Machine-learning estimates (not simulated directly).

[ML-r2SCAN meta-GGA] Ru host with Ba solute at T = 500 K: ΔG_seg (bulk → GB) = -1.94 eV
[ML-r2SCAN+rVV10] amorphous Zn0.66In0.25Zr0.09O1.215 (remark: a learned potential made the glass): elastic modulus = 100 GPa
[ML-HSE06 hybrid DFT] Tl2Fr3Cl9 [R-3c], (11-20) face, from the bulk band edges: valence band maximum below the vacuum level = 7.34 eV
[ML-r2SCAN meta-GGA] Ti3As [I4/m], (001) face: electron work function = 3.88 eV
[ML-r2SCAN meta-GGA] TlSc(AsO3)2 [P1]: hole mass = 2.41 m0
[ML-r2SCAN+rVV10 with HSE06 band edges] P6/mmm VB2(10-11) contact on P63mc BeO(0001)A (remark: this method failed a lab check): ΦBn = 4.85 eV
[ML-HSE06 hybrid DFT] amorphous Sb22Ga12S66 (remark: a learned potential made the glass): estimated electronic band gap ignoring tail states = 2.07 eV
[ML-r2SCAN+rVV10] Cs2KLaCl6 [P21/c]: conduction-band effective mass = 30 m0
[ML-r2SCAN meta-GGA] Sn5Zr2Y3La18 [C2]: modulus of elasticity in shear = 20.7 GPa
[ML-r2SCAN meta-GGA] HfAl2RaO6 [C2/c], (100) face: r2SCAN-calculated adsorption energy E_ads for CO = -0.23 eV
[ML-r2SCAN meta-GGA] NiBiIO6 [P21]: estimated bandgap energy = 1.80 eV
[ML-r2SCAN meta-GGA] LaSiC2 [Cmce]: modulus of elasticity in shear = 64 GPa